1. a-Ho$_{0.7}$Si$_{0.3}$O$_{1.41}$N$_{0.16}$/GaN interface: ML-r²SCAN with hybrid band edges (remark: a learned potential made the glass; this method failed a lab check; 4f levels left out) conduction band offset ΔE$_c$ (positive if lower in GaN) 2.07 eV